Estimates for ideal, clean interfaces

Q: What does ML-r²SCAN+rVV10 give for the CuGaSe2(110)/InI(111) interface?
A: The interfacial work of separation is 0.43 J m-2.

Task: estimate the ML-r²SCAN+rVV10 result for the ScPt3(111)/CdCl2(0001) interface (remark: this method failed a lab check: work of separation).
Answer: interfacial work of separation 0.5 J m-2

Task: estimate the ML-r²SCAN+rVV10 result for R-3m Y2C(0001) on I-42d CuBSe2(110) (remark: this method failed a lab check: work of separation).
Answer: interfacial work of separation 1.9 J m-2

Task: estimate the ML-r²SCAN+rVV10 result for the Au(111)/SrHg(110) interface.
Answer: interfacial work of separation 2.09 J m-2

Q: What does ML-r²SCAN+rVV10 give for the CaTi2O4(010)/Ni3Si(110) interface?
A: The interfacial work of separation is 2.64 J m-2.

Q: What does ML-r²SCAN+rVV10 give for Ba(110) on N-terminated tungsten carbide-type TaN(0001) (remark: this method has passed no lab check, and failed one on pairs that react)?
A: The interfacial work of separation is 3.59 J m-2.

Task: estimate the ML-r²SCAN+rVV10 result for Mg(0001) on ZnTiO3(10−14) (remark: this method failed a lab check: a work of adhesion's change between two substrates).
Answer: interfacial work of separation 1.2 J m-2

Q: What does ML-r²SCAN+rVV10 give for the W5Si3(100)/Sr2Ge(100) interface (remark: this method failed a lab check: work of separation)?
A: The interfacial work of separation is 2.07 J m-2.

Task: estimate the ML-r²SCAN+rVV10 result for P63mc Ru7B3(0001) on F-43m GaP(111)B (remark: this method failed a lab check: work of separation).
Answer: interfacial work of separation 3.89 J m-2

Q: What does ML-r²SCAN+rVV10 give for the Ta2Si(101)/SnSe(100) (Pnma) interface (remark: this method failed a lab check: work of separation)?
A: The interfacial work of separation is 1.8 J m-2.

Q: What does ML-r²SCAN+rVV10 give for the SrO2(001)/K2PtCl6(100) interface?
A: The interfacial work of separation is 0.23 J m-2.

Q: What does ML-r²SCAN+rVV10 give for the SmRh(110)/Nb3S4(10-10) interface?
A: The interfacial work of separation is 2.24 J m-2.

Task: estimate the ML-r²SCAN+rVV10 result for the NiSi(111)/RuAl(110) interface.
Answer: interfacial work of separation 4.4 J m-2

Q: What does ML-r²SCAN+rVV10 give for the TmIn3(100)/ScPtSb(110) interface (remark: this method failed a lab check: work of separation)?
A: The interfacial work of separation is 1.92 J m-2.

Q: What does ML-r²SCAN+rVV10 give for the HfTe2(0001)/PdTe(10-10) interface?
A: The interfacial work of separation is 0.28 J m-2.

Task: estimate the ML-r²SCAN+rVV10 result for the TaNi2(001)/Nb2C(011) interface.
Answer: interfacial work of separation 3.86 J m-2

Task: estimate the ML-r²SCAN+rVV10 result for Fe(110) on TiSi(110) (FeB structure) (remark: this method has passed no lab check, and failed one on pairs that react).
Answer: interfacial work of separation 3.53 J m-2

Q: What does ML-r²SCAN+rVV10 give for the Pt2Si3(10-10)/AlAs(100) interface (remark: this method failed a lab check: work of separation)?
A: The interfacial work of separation is 1.34 J m-2.

Task: estimate the ML-r²SCAN+rVV10 result for the TiW(100) [bcc (100)]/YGe(111) interface.
Answer: interfacial work of separation 2.84 J m-2

Q: What does ML-r²SCAN+rVV10 give for the NbSe3(001)/Ni3Se2(11-20) interface?
A: The interfacial work of separation is 1.83 J m-2.

Task: estimate the ML-r²SCAN+rVV10 result for the NdMg2(111)/AlGaN2(010) [wurtzite (10-10)] interface (remark: this method failed a lab check: work of separation).
Answer: interfacial work of separation 2.67 J m-2

Q: What does ML-r²SCAN+rVV10 give for the PbSe(100)/BAsO4(100) interface?
A: The interfacial work of separation is 0.29 J m-2.

Task: estimate the ML-r²SCAN+rVV10 result for the CdBr2(0001) [4H polytype]/AlInN2(110) [wurtzite (10-10)] interface.
Answer: interfacial work of separation 0.37 J m-2

Q: What does ML-r²SCAN+rVV10 give for I-42d CuAlTe2(001) on I4/mmm Ca4As2O(101)?
A: The interfacial work of separation is 0.67 J m-2.